Within ML-r2SCAN, NaHf(CO3)(PO4) (P21, no. 4) is found to have a splitting of the top two valence bands of 0.001 eV.
Within ML-HSE06, C vacancy in C17H12F4O (P-1) (remark: further charges may be stable) is found to have an E_c − ε(0/-1) of 0.74 eV.
CsK16Rb7P8O32 (Cmmm, no. 65) was studied in ML-r2SCAN shifted to the HSE06 gap, where its n_c(589 nm) equals 1.56.
Within ML-r2SCAN, Gd6WO12 (R-3) is found to have a saturation magnetization of 0.003 T.